Estimates, from a fitted model

# ML-estimated highest phonon frequency [cm⁻¹]; ML-estimated enthalpy of formation ΔH_f [eV/atom]; ML-estimated mean atomic volume [Å³/atom]; ML-estimated thermal conductivity [W/mK]
Rb3Sn2Cl7 | 224 -1.66 32.3 0.51
Fm-3m Sr2ZnSeO6 | 771 -2.19 11.86 2.68
Na2ZnI4 | 196 -1.18 38.2 0.63
NaLi4CoO4 | 713 -1.85 9.67 3.43
CrSBr0.92Cl0.08 | 387 -0.99 22.0 3.95
rubidium silver bismuth chloride | 276 -1.48 30.5 0.433
CsTe3Mo2 | 247 -0.55 32.4 1.60
Rb0.4K1.6WO4 | 948 -2.34 18.71 1.29
CaMn3As4O12 | 866 -1.94 13.60 2.02
CuNa4S10 | 494 -0.64 22.2 1.35
Na2NiC2 | 1745 0.05 16.71 4.67
Br2O4 | 901 0.04 16.92 3.15
Pr6MnSiH6O15 | 2022 -2.78 11.77 1.47
GaAs0.08P0.92 | 380 -0.51 20.5 33.4
R-3 Ge2H2O3 | 2087 -1.19 13.40 2.21
Na3SbTe3 | 191 -0.72 31.9 0.61